Estimated by a model fitted to DFT

[ML-predicted HSE06] m-hafnia, indium–lanthanum complex (InHf–LaHf): Eb for In_Hf^{0} + La_Hf^{0} ⇌ (In_Hf-La_Hf)^{0} (> 0 is attractive) = 1.25 eV